Estimates from a network trained on simulations for known or invented materials (not simulated directly)

At the ML-r²SCAN level, rhombohedral BaAl3InPd5 [R3] shows an interband ε2 at 2 eV of 11.5.
At the ML-r2SCAN+rVV10 level, Sr6CaLaY6Tc16 [P-42m] shows an interband ε2 at 2 eV of 18.4.
At the ML-r²SCAN level, FeRu5Si2 [C2/m] shows an interband ε2 at 2 eV of 34.6.
According to ML-r²SCAN, monoclinic AgMg2Al2 [C2] has an interband ε2 at 2 eV of 25.0.
At the ML-r²SCAN level, tetragonal Hf4Co3GePd12 [I4/mmm] shows an interband ε2 at 2 eV of 26.3.
At the ML-r²SCAN level, tetragonal Sc4In5Zn [P4/mmm] shows an interband ε2 at 2 eV of 21.9.
At the ML-r²SCAN level, monoclinic Sr2IrIn2 [C2/m] shows an interband ε2 at 2 eV of 13.7.
At the ML-r²SCAN level, ScTi3As2S2 [R3] shows an interband ε2 at 2 eV of 13.8.
At the ML-r²SCAN level, orthorhombic Ba2Au4Zn5 [Fmmm] shows an interband ε2 at 2 eV of 14.9.
According to ML-r²SCAN, monoclinic YCo2Re5As2Pt5 [C2/m] has an interband ε2 at 2 eV of 28.0.
At the ML-r²SCAN level, ScIn5 [P-62m] shows an interband ε2 at 2 eV of 25.5.
At the ML-r²SCAN level, tetragonal Ti5Rh [P4/mmm] shows an interband ε2 at 2 eV of 20.4.
According to ML-r²SCAN, orthorhombic Al3In4Co5Ni8 [Pmma] has an interband ε2 at 2 eV of 16.4.
According to ML-r²SCAN, trigonal Y2PtAl6 [P-3m1] has an interband ε2 at 2 eV of 22.5.
At the ML-r²SCAN level, CaScGa2 [P4/mmm] shows an interband ε2 at 2 eV of 24.2.
According to ML-r²SCAN, ErFe4Ge [F-43m] has an interband ε2 at 2 eV of 25.2.